Machine-learning estimates, not calculations

crystal & theory & remark & interfacial work of separation [J/m2] \\
\hline
tetragonal TiAlN$_2$(001) [rock salt (100)] deposited on orthorhombic YGe(111) & ML-r2SCAN+rVV10 & - & 1.8 \\
Fm-3m Al(100) on P-3m1 Ag2F(01-11) & ML-r2SCAN+rVV10 & - & 2.2 \\
cubic CdSe(110) deposited on half-Heusler YNiSb(100) & ML-r2SCAN+rVV10 & - & 1.1 \\
tetragonal SnO$_2$(101) deposited on orthorhombic Mg$_2$SiO$_4$(100) & ML-r2SCAN+rVV10 & - & 1.9 \\
K(110) in contact with B-ended aluminium diboride-structured MgB$_2$(0001) & ML-r2SCAN+rVV10 & this method has passed no lab check, and failed one on pairs that react & 1.7 \\
F-43m TiNiSn(110) on P4/nmm AgLaOS(102) & ML-r2SCAN+rVV10 & - & 1.8 \\
orthorhombic RuB$_2$(110) deposited on orthorhombic perovskite NdScO$_3$(100) & ML-r2SCAN+rVV10 & this method failed a lab check: work of separation & 2.1 \\
P21/m NbSe3(001) on Pm-3m ScAl3(110) & ML-r2SCAN+rVV10 & - & 1.7 \\
chalcopyrite AgInTe$_2$(001) deposited on cubic ScPdSb(110) & ML-r2SCAN+rVV10 & - & 1.4 \\
tetragonal MnGa(001) deposited on β-Mn-type Mo$_3$Al$_2$C(100) & ML-r2SCAN+rVV10 & - & 4 \\
orthorhombic GdAlO$_3$(100) deposited on TiO$_2$(100) (P4$_2$/mnm) & ML-r2SCAN+rVV10 & - & 1.2 \\
face-centered cubic Pb(100) deposited on cubic LaRu$_2$(110) & ML-r2SCAN+rVV10 & - & 2.1 \\
trigonal Si$_3$N$_4$(10-10) deposited on cubic MgAl$_2$O$_4$(110) & ML-r2SCAN+rVV10 & - & 3 \\
P63/mcm Hf5Ge3(10-11) on P63/mmc Ti2InN(10-10) & ML-r2SCAN+rVV10 & - & 2 \\
β-ThCl$_4$(101) deposited on cubic CaO(100) & ML-r2SCAN+rVV10 & - & 0.3 \\
PbFCl-type LaSF(101) deposited on tetragonal BaZrN$_2$(001) & ML-r2SCAN+rVV10 & - & 0.7 \\